Task: estimate the ML model of a dielectric-dependent hybrid with spin–orbit coupling result for the β-(Sc₀.₂₅Ga₀.₇₅)₂O₃/β-(Al₀.₇₅In₀.₂₅)₂O₃ interface on β-Al₀.₅In₀.₂₅Ga₁.₂₅O₃(001) (remark: this method failed a lab check).
Answer: CBM of β-Al₁.₅In₀.₅O₃ relative to β-Sc₀.₅Ga₁.₅O₃ 0.35 eV

Task: estimate the ML model of a dielectric-dependent hybrid with spin–orbit coupling result for BiYO3/Sr0.5Pb0.5HfO3 on BaSn0.5Ti0.5O3(001) (remark: this method failed a lab check).
Answer: CBM of Sr₀.₅Pb₀.₅HfO₃ relative to BiYO₃ 0.30 eV

Task: estimate the ML model of a dielectric-dependent hybrid with spin–orbit coupling result for β-AlIn0.25Ga0.75O3/β-In0.25Ga1.75O3 on β-In0.25Ga1.75O3(−201) (remark: this method failed a lab check).
Answer: CBM of β-In₀.₂₅Ga₁.₇₅O₃ relative to β-AlIn₀.₂₅Ga₀.₇₅O₃ -0.62 eV

Task: estimate the ML model of a dielectric-dependent hybrid with spin–orbit coupling result for CaSnO3/Ba0.5Sr0.5GeO3 on La0.5Bi0.5Al0.75Sc0.25O3(001) (remark: this method failed a lab check).
Answer: CBM of Ba₀.₅Sr₀.₅GeO₃ relative to CaSnO₃ -2.63 eV

Q: What does an ML model of a dielectric-dependent hybrid with spin–orbit coupling give for β-Al0.75In0.5Ga0.75O3/β-Al1.5In0.25Ga0.25O3 on β-Al1.25Ga0.75O3(010) (remark: this method failed a lab check)?
A: The CBM of β-Al₁.₅In₀.₂₅Ga₀.₂₅O₃ relative to β-Al₀.₇₅In₀.₅Ga₀.₇₅O₃ is 1.16 eV.

Q: What does an ML model of a dielectric-dependent hybrid with spin–orbit coupling give for β-Al1.5Ga0.5O3/β-AlGaO3 on β-Ga2O3(001) (remark: this method failed a lab check)?
A: The CBM of β-AlGaO₃ relative to β-Al₁.₅Ga₀.₅O₃ is -0.37 eV.

Task: estimate the ML model of a dielectric-dependent hybrid with spin–orbit coupling result for the Sr₀.₅Pb₀.₅Ti₀.₂₅Ge₀.₇₅O₃/CaHf₀.₇₅Ge₀.₂₅O₃ interface on NaNbO₃(001) (remark: this method failed a lab check).
Answer: CBM of CaHf₀.₇₅Ge₀.₂₅O₃ relative to Sr₀.₅Pb₀.₅Ti₀.₂₅Ge₀.₇₅O₃ 2.41 eV

Q: What does an ML model of a dielectric-dependent hybrid with spin–orbit coupling give for the β-Al₀.₂₅In₀.₅Ga₁.₂₅O₃/β-(Al₀.₇₅In₀.₂₅)₂O₃ interface on β-Ga₂O₃(2̄01) (remark: this method failed a lab check)?
A: The CBM of β-Al₁.₅In₀.₅O₃ relative to β-Al₀.₂₅In₀.₅Ga₁.₂₅O₃ is 1.04 eV.

Task: estimate the ML model of a dielectric-dependent hybrid with spin–orbit coupling result for β-Al0.25In0.25Ga1.5O3/β-Al0.75Ga1.25O3 on β-Al0.25In0.25Ga1.5O3(010) (remark: this method failed a lab check).
Answer: CBM of β-Al₀.₇₅Ga₁.₂₅O₃ relative to β-Al₀.₂₅In₀.₂₅Ga₁.₅O₃ 0.73 eV

Task: estimate the ML model of a dielectric-dependent hybrid with spin–orbit coupling result for the lanthanum gallate/lead zirconate interface on Ba₀.₅Pb₀.₅Zr₀.₅Sn₀.₅O₃(001) (remark: this method failed a lab check).
Answer: CBM of PbZrO₃ relative to LaGaO₃ -0.81 eV

Task: estimate the ML model of a dielectric-dependent hybrid with spin–orbit coupling result for the β-Al₀.₇₅In₀.₅Ga₀.₇₅O₃/β-(Al₀.₁₂₅Ga₀.₈₇₅)₂O₃ interface on β-Al₀.₂₅Ga₁.₇₅O₃(2̄01) (remark: this method failed a lab check).
Answer: CBM of β-Al₀.₂₅Ga₁.₇₅O₃ relative to β-Al₀.₇₅In₀.₅Ga₀.₇₅O₃ 0.02 eV

Q: What does an ML model of a dielectric-dependent hybrid with spin–orbit coupling give for the sodium tantalate/silver antimonate interface on LSAT(001) (remark: this method failed a lab check)?
A: The CBM of AgSbO₃ relative to NaTaO₃ is -2.44 eV.

Task: estimate the ML model of a dielectric-dependent hybrid with spin–orbit coupling result for the β-Al₁.₅In₀.₂₅Ga₀.₂₅O₃/β-AlIn₀.₂₅Ga₀.₇₅O₃ interface on β-Ga₂O₃(010) (remark: this method failed a lab check).
Answer: CBM of β-AlIn₀.₂₅Ga₀.₇₅O₃ relative to β-Al₁.₅In₀.₂₅Ga₀.₂₅O₃ -0.35 eV

Task: estimate the ML model of a dielectric-dependent hybrid with spin–orbit coupling result for the yttrium indium oxide/lanthanum yttrium oxide interface on LaGa₀.₇₅Sc₀.₂₅O₃(001) (remark: this method failed a lab check).
Answer: CBM of LaYO₃ relative to YInO₃ 1.88 eV

Q: What does an ML model of a dielectric-dependent hybrid with spin–orbit coupling give for the bismuth scandate/sodium tantalate interface on CaZrO₃(001) (remark: this method failed a lab check)?
A: The CBM of NaTaO₃ relative to BiScO₃ is -0.19 eV.

Q: What does an ML model of a dielectric-dependent hybrid with spin–orbit coupling give for the lead metastannate/NaTa₀.₅Sb₀.₅O₃ interface on AgNbO₃(001) (remark: this method failed a lab check)?
A: The CBM of NaTa₀.₅Sb₀.₅O₃ relative to PbSnO₃ is 0.83 eV.

Task: estimate the ML model of a dielectric-dependent hybrid with spin–orbit coupling result for PbZr0.5Sn0.5O3/Ca0.5Pb0.5Zr0.5Hf0.5O3 on CaTiO3(001) (remark: this method failed a lab check).
Answer: CBM of Ca₀.₅Pb₀.₅Zr₀.₅Hf₀.₅O₃ relative to PbZr₀.₅Sn₀.₅O₃ 1.77 eV

Q: What does an ML model of a dielectric-dependent hybrid with spin–orbit coupling give for the Ca₀.₅Pb₀.₅HfO₃/PbTi₀.₂₅Ge₀.₇₅O₃ interface on BaZrO₃(001) (remark: this method failed a lab check)?
A: The CBM of PbTi₀.₂₅Ge₀.₇₅O₃ relative to Ca₀.₅Pb₀.₅HfO₃ is -2.20 eV.

Task: estimate the ML model of a dielectric-dependent hybrid with spin–orbit coupling result for the β-Al₀.₇₅In₀.₂₅GaO₃/β-Al₁.₂₅In₀.₂₅Ga₀.₅O₃ interface on β-Al₁.₂₅Ga₀.₇₅O₃(010) (remark: this method failed a lab check).
Answer: CBM of β-Al₁.₂₅In₀.₂₅Ga₀.₅O₃ relative to β-Al₀.₇₅In₀.₂₅GaO₃ 0.25 eV

Task: estimate the ML model of a dielectric-dependent hybrid with spin–orbit coupling result for the β-Al₀.₂₅In₀.₅Ga₁.₂₅O₃/β-(Al₀.₆₂₅Ga₀.₃₇₅)₂O₃ interface on β-Al₀.₇₅Ga₁.₂₅O₃(010) (remark: this method failed a lab check).
Answer: CBM of β-Al₁.₂₅Ga₀.₇₅O₃ relative to β-Al₀.₂₅In₀.₅Ga₁.₂₅O₃ 1.74 eV

Task: estimate the ML model of a dielectric-dependent hybrid with spin–orbit coupling result for β-In0.5Ga1.5O3/β-Al1.5Ga0.5O3 on β-Ga2O3(010) (remark: this method failed a lab check).
Answer: CBM of β-Al₁.₅Ga₀.₅O₃ relative to β-In₀.₅Ga₁.₅O₃ 1.95 eV

Task: estimate the ML model of a dielectric-dependent hybrid with spin–orbit coupling result for PbSn0.5Ti0.5O3/K0.5Na0.5Nb0.5Sb0.5O3 on SrTiO3(001) (remark: this method failed a lab check).
Answer: CBM of K₀.₅Na₀.₅Nb₀.₅Sb₀.₅O₃ relative to PbSn₀.₅Ti₀.₅O₃ 0.49 eV

Task: estimate the ML model of a dielectric-dependent hybrid with spin–orbit coupling result for the strontium hafnate/SrHf₀.₇₅Sn₀.₂₅O₃ interface on K₀.₅Na₀.₅TaO₃(001) (remark: this method failed a lab check).
Answer: CBM of SrHf₀.₇₅Sn₀.₂₅O₃ relative to SrHfO₃ 0.31 eV

Task: estimate the ML model of a dielectric-dependent hybrid with spin–orbit coupling result for the La₀.₅Bi₀.₅Al₀.₂₅Sc₀.₇₅O₃/sodium niobate interface on SrTiO₃(001) (remark: this method failed a lab check).
Answer: CBM of NaNbO₃ relative to La₀.₅Bi₀.₅Al₀.₂₅Sc₀.₇₅O₃ -1.09 eV